# Values estimated by a neural network for known or invented materials (not calculations)

ML-r²SCAN+rVV10 run on amorphous Al89B11 oxide (remark: a learned potential made the glass) finished: formation energy = -3.14 eV/atom
ML-r²SCAN+rVV10 run on a-La0.23As0.38Se0.39 (remark: a learned potential made the glass) finished: formation energy = -0.90 eV/atom